These calculated values have been blurred a little, so none is exact

A complex of F substituting for O and a Hf vacancy in HfO2 (space group Pca21) was studied in approximate HSE06 (remark: the host may rearrange around F_O–v_Hf(0); F_O–v_Hf can rearrange into a lower defect), where its transition level above valence band (0/-1) equals 1.37 eV.